Calculated results with some random noise added

| compound | space group | case | functional | remark | result |
|---|---|---|---|---|---|
| bulk 2H-WS₂ | - | interstitial H (Hᵢ) diffusion, -1 charge state | approximate r²SCAN | r2SCAN's barrier changed by -0.10 eV from the smaller supercell to the larger, so it may not be converged in the cell's size | (0 0 1) in-plane migration barrier 0.15 eV |
| wurtzite GaN | P63mc | C on Ga's site next to Ca on Ga's site | approximate HSE | - | association energy for (C(Ga)-Ca(Ga))⁺ formed from C(Ga)⁺ + Ca(Ga)⁰ (energy cost of separating the pair) 2.25 eV |
| α-quartz SiO₂ | - | C(O)-Hᵢ associate | approximate HSE | - | association energy for (C(O)-Hᵢ)⁺ formed from C(O)⁰ + Hᵢ⁺ (energy cost of separating the pair) 1.14 eV |
| AlN | - | interstitial Au (Auᵢ) diffusion, +1 charge state | approximate r²SCAN | - | (0 0 1) in-plane migration barrier 1.23 eV |
| 4H-SiC | #186 | F(C)-Ti(Si) associate | approximate HSE | - | (0/+) charge transition level above the VBM 1.48 eV |
| m-HfO₂ | - | Ba(Hf)-S(O) associate | approximate HSE | Ba_Hf–S_O(+4) may not be converged; the host may rearrange around Ba_Hf(+1); a lower state of Ba_Hf(+1) may be missing; S_O(+8) may not be converged | association energy for Fermi level at the host's own trapped hole's level (energy cost of separating the pair) 0.84 eV |
| GeO2 | P3121 | Zr migration by the interstitial mechanism, α-quartz, charge +4 | approximate r²SCAN | - | migration energy (Em) parallel to [0 0 1] 1.09 eV |
| corundum Al₂O₃ | - | interstitial Hf (Hfᵢ) diffusion, +4 charge state | approximate r²SCAN | 1 of the search's elastic bands or relaxations gave no result, which could hide a lower path | migration barrier for 3D diffusion 3.86 eV |
| anatase (TiO₂) | - | point defect Al(Ti) | approximate HSE | - | (-/0) charge transition level below the CBM 2.36 eV |
| tetragonal SrTiO3 | I4/mcm | Na on Sr's site next to Nb on Ti's site | approximate HSE | sensitive to the host's soft mode; the perfect host can distort, which the reference lacks | association energy for neutral defects (energy cost of separating the pair) 2.83 eV |
| bixbyite In₂O₃ | - | Mg(In)-Zr(In) associate | approximate HSE | - | association energy for neutral defects (energy cost of separating the pair) 2.08 eV |
| hafnon (HfSiO₄) | - | B(Si)-Y(Hf) associate | approximate HSE | - | acceptor ionization energy (-/0) 2.06 eV |